Surrogate-model predictions

Interstitial vanadium diffusion in gallium monoarsenide (GaAs) (space group F-43m) (zinc-blende, 3+ charge state) was studied in surrogate r2SCAN meta-GGA, where its migration barrier equals 1.31 eV. The Bi–vacancy pair moving on the Si sublattice in carborundum (SiC) (space group P63mc) (4H, 1- charge state) was studied in ML-r2SCAN meta-GGA, where its migration barrier equals 4.13 eV. O migration by the interstitial mechanism in AlAs (space group F-43m) (zinc-blende, charge 0) was studied in ML-estimated HSE06 hybrid DFT, where its migration barrier equals 2.1 eV. Within surrogate r2SCAN meta-GGA, interstitial Ru (Ru_i) diffusion in beryllium monoxide (BeO) (space group P63mc) (wurtzite, 2+ charge state) is found to have a migration barrier of 2.16 eV. Within ML-predicted r2SCAN meta-GGA, N migration by the vacancy mechanism in HfO2 (space group Pca21) (polar orthorhombic, on O's site, paired with a vacancy of O, charge -1) is found to have a migration barrier of 2.82 eV. Interstitial Ar (Ar_i) diffusion in yttrium oxide fluoride (YOF) (space group R-3m) (rhombohedral, neutral charge state) was studied in surrogate HSE06 hybrid DFT, where its migration barrier equals 1.19 eV. Interstitial Sc (Sc_i) diffusion in zinc telluride (ZnTe) (space group F-43m) (zinc-blende, 3+ charge state) was studied in ML-HSE06 hybrid DFT, where its migration barrier equals 1.25 eV. Within ML-estimated r2SCAN meta-GGA, interstitial Co (Co_i) diffusion in boron nitride (BN) (space group P63/mmc) (hexagonal, neutral charge state) is found to have a migration barrier of 0.16 eV. Within surrogate r2SCAN meta-GGA, interstitial Cr (Cr_i) diffusion in zirconium(IV) oxide (ZrO2) (space group P42/nmc) (tetragonal, 2+ charge state) is found to have a migration barrier of 2.26 eV. Interstitial C (C_i) diffusion in aluminum(III) oxide (Al2O3) (space group R-3c) (corundum, neutral charge state) was studied in ML-estimated r2SCAN meta-GGA, where its migration barrier equals 2.7 eV. Within ML-r2SCAN meta-GGA, vanadium migration by the interstitial mechanism in TiO2 (space group I41/amd) (anatase, charge +2) is found to have a migration barrier of 1.19 eV. Interstitial Ni (Ni_i) diffusion in lithium metatantalate (LiTaO3) (space group R3c) (rhombohedral, 1+ charge state) was studied in ML-r2SCAN meta-GGA, where its migration barrier equals 1.16 eV. Within ML-predicted r2SCAN meta-GGA, Pd migration by the interstitial mechanism in Ga2O3 (space group C2/m) (β-phase, charge +1) is found to have a migration barrier of 0.24 eV. The S–vacancy pair moving on the C sublattice in carbon (C) (space group Fd-3m) (diamond-cubic, 1- charge state) was studied in ML-HSE06 hybrid DFT, where its migration barrier equals 7.27 eV. Interstitial Ru (Ru_i) diffusion in diindium trioxide (In2O3) (space group Ia-3) (bixbyite, neutral charge state) was studied in ML-r2SCAN meta-GGA, where its migration barrier equals 1.42 eV. Within ML-predicted r2SCAN meta-GGA, the Sn–vacancy pair moving on the Ca sublattice in calcium difluoride (CaF2) (space group Fm-3m) (fluorite-type, neutral charge state) is found to have a migration barrier of 2.53 eV.